crystal & space group & case & functional & remark & result \\
\hline
AgMgNiF$_6$ & No. 15 & (010)-oriented surface, from the bulk band edges & ML-r2SCAN+U & - & ionisation energy 7.08 eV \\
TmNiGa$_2$ & No. 63 & - & ML-DFT (r2SCAN) & - & shear modulus G 64 GPa \\
CaHfV$_2$O$_8$ & No. 82 & missing vanadium atom, in the growth that favours it most & ML-r2SCAN with HSE06 band edges & further charges may be stable & defect formation enthalpy with the Fermi energy at midgap 6.09 eV \\
MnSb$_2$Se$_4$ & No. 166 & - & ML-r2SCAN+rVV10 & - & effective mass (holes) 0.58 m0 \\
a-HfO$_2$ with a Bi$_3$Ba overlayer, interfacial oxygen 7 nm⁻² & - & - & ML-DFT (r2SCAN) & a learned potential made the glass & unrelaxed interfacial separation energy per unit area 2.79 J/m2 \\
Hf solute in Al at 700 K & - & - & ML-DFT (r2SCAN) & - & segregation free energy at grain boundaries (ΔF$_{seg}$) -0.33 eV \\
Ca5Mo2N7 & P-1 & - & ML-DFT (r2SCAN) & - & average electron effective mass 1.88 m0 \\
Y5Pd4Ge6 & Immm & - & ML-DFT (r2SCAN) & - & bulk modulus 107 GPa \\
Rh$_2$TiSn & No. 139 & - & ML-DFT (r2SCAN) & - & shear modulus G 79 GPa \\
Na3InS3 & C2/c & S on Na's site & ML-r2SCAN+rVV10 with HSE06 band edges & further charges may be stable & (0/-) acceptor level above the valence band 1.49 eV \\
Tl$_2$HfGe$_3$O$_9$ & No. 176 & - & ML-hybrid DFT (HSE06) & - & estimated bandgap 4.41 eV \\
melt-quenched amorphous Ir$_{71}$W$_{16}$B$_{13}$ & - & - & ML-DFT (r2SCAN) & a learned potential made the glass; the modulus is about 15% above a fully relaxed glass's & Young's modulus (Y) 193 GPa \\